Rough figures, taken from calculations and perturbed at random

{"formula": "α-Al2O3", "case": "one Ca atom in place of a host Al atom directly beside a single Cl atom replacing O", "xc": "approximate HSE06", "transition level below conduction band (+2/+1) [eV]": 7.84}
{"formula": "wurtzite GaN", "case": "P at a site normally held by N as a nearest neighbour of an interstitial N atom", "xc": "approximate HSE06", "remark": "P_N–N_i(+3) has rearranged away from the named sites", "energy of the +3/+1 transition below the conduction band bottom [eV]": 1.62}
{"formula": "A-La2O3", "case": "interstitial H atom and Hf substituting for La side by side", "xc": "approximate HSE06", "remark": "a level of Hf_La–H_i(-1) may be missing; a level of Hf_La–H_i(-2) may be missing", "distance of the -1/-2 level below the conduction band [eV]": 0.34}